## Si₃As₉Ru₂Rh₁₀ [P2₁/m, #11], (100) face
ML-RPBE results
S adsorption energy (RPBE): -0.49 eV

## K3LiNb4N12 [P-1], (001) surface
an ML model of the study of adsorption in HSE06 (starting from r²SCAN's structures) results
energy of adsorption of CO from the Heyd–Scuseria–Ernzerhof (HSE06) functional: -0.36 eV

## Ta₂WC₂ [Pnma, #62], (101) face
ML-RPBE results
H adsorption energy (RPBE): -0.83 eV

## Ba2AuZn [R3m], (11-20) surface
an ML model of the study of adsorption in HSE06 (starting from r²SCAN's structures) results
ΔE_H* (HSE06): -0.41 eV

## MnSbSe₄ [P2/m, #10], (10-2) face
an ML model of the study of adsorption in HSE06+D4 (starting from r²SCAN's structures) results
ΔE_ads(CO) at the HSE06-D4 level: -0.32 eV

## Rb₂Ti₆O₁₃ [C2/m, #12], (110) face
an ML model of the study of adsorption in HSE06 (starting from r²SCAN's structures) results
ΔE_H* (HSE06): 0.24 eV

## Ta₂Fe [I4/mcm, #140], (332) face
ML-BEEF-vdW, on RPBE's structures results
E_ads(H) from BEEF-vdW: -0.87 eV

## Mg₁₄ZrAl [Amm2, #38], (111) face
ML-RPBE results
O adsorption energy (RPBE): -2.12 eV

## NaCu₂ [Imma, #74], (031) face
an ML model of the study of adsorption in HSE06+D4 (starting from r²SCAN's structures) results
adsorption energy of hydrogen from HSE06 with the D4 dispersion correction: -0.52 eV

## HfTi₂AlC [P4/mmm, #123], (112) face
ML-RPBE results
RPBE Ead(HCOO): -3.18 eV

## CaCu₂Fe₂ [I4/mmm, #139], (112) face
an ML model of the study of adsorption in HSE06 (starting from r²SCAN's structures) results
ΔE_F* (HSE06): -1.81 eV

## C14H11LiO4 [P-1], (-112) surface
an ML model of the study of adsorption in HSE06 (starting from r²SCAN's structures) results
ΔE_H* (HSE06): 0.30 eV

## FeSn(BiO3)2 [R-3], (01-1-1) surface
ML-BEEF-vdW, on RPBE's structures results
E_ads(O) from BEEF-vdW: 0.91 eV

## Mn₁₀Ga₃N₃ [P-62m, #189], (10-12) face
an ML model of the study of adsorption in HSE06 (starting from r²SCAN's structures) results
ΔE_H* (HSE06): -0.69 eV

## Zr₂Ge [P-62m, #189], (11-21) face
ML-RPBE results
H adsorption energy (RPBE): -1.27 eV

## Hf₂TaC₃ [Immm, #71], (001) face
an ML model of the study of adsorption in HSE06 (starting from r²SCAN's structures) results
ΔE_H* (HSE06): -0.11 eV

## P₃Se₄ [R-3, #148], (10-11) face
ML-DFT (r2SCAN) results
r²SCAN adsorption energy of H: 0.14 eV

## ScIr₆Cu [Fm-3m, #225], (100) face
ML-BEEF-vdW, on RPBE's structures results
E_ads(O) from BEEF-vdW: -0.35 eV

## ZnHfO3 [Pnma], (101) surface
ML-RPBE results
O adsorption energy (RPBE): 2.61 eV

## BaY2S4 [Pnma], (100) surface
an ML model of the study of adsorption in HSE06+D4 (starting from r²SCAN's structures) results
adsorption energy of hydrogen from HSE06 with the D4 dispersion correction: 0.96 eV

## GaAg2Cu [P4/mmm], (111) surface
ML-RPBE results
O adsorption energy (RPBE): 0.72 eV

## TcRh₃ [Pm-3m, #221], (111) face
an ML model of the study of adsorption in HSE06 (starting from r²SCAN+rVV10's structures) results
ΔE_H* (HSE06): -0.76 eV

## Ni₁₂Ge₂Pd₁₅S₅ [P4/mmm, #123], (001) face
ML-DFT (r2SCAN) results
r²SCAN adsorption energy of F: 0.54 eV

## Cu₂Zn₇ [P-31m, #162], (0001) face
ML-RPBE results
RPBE Ead(CO): -0.17 eV

## pyrite-type RhO₂, (100) face
ML-RPBE results
RPBE Ead(CH₃): 0.16 eV

## GeIr₂O₆ [P2₁/c, #14], (111) face
ML-RPBE results
O adsorption energy (RPBE): 1.73 eV

## Tm₂CO [Fd-3m, #227], (100) face
ML-DFT (r2SCAN) results
r²SCAN adsorption energy of F: -1.93 eV

## Ca₃Ta₆Cu₁₈Ge₂Pt₆ [P4/mmm, #123], (110) face
an ML model of the study of adsorption in HSE06 (starting from r²SCAN's structures) results
energy of adsorption of COOH from the Heyd–Scuseria–Ernzerhof (HSE06) functional: -2.18 eV

## CaCdSe2 [P63/mmc], (20-23) surface
an ML model of the study of adsorption in HSE06 (starting from r²SCAN+rVV10's structures) results
ΔE_H* (HSE06): 1.25 eV

## TiMoC₂ [R-3m, #166], (10-14) face
an ML model of the study of adsorption in HSE06+D4 (starting from r²SCAN's structures) results
ΔE_ads(OH) at the HSE06-D4 level: -0.26 eV

## Ca₂NiRu₃B₄ [P-4m2, #115], (001) face
ML-RPBE results
RPBE Ead(CO): -1.38 eV

## La₂Rh₄BeSb₃ [P-4m2, #115], (112) face
ML-RPBE results
H adsorption energy (RPBE): -0.47 eV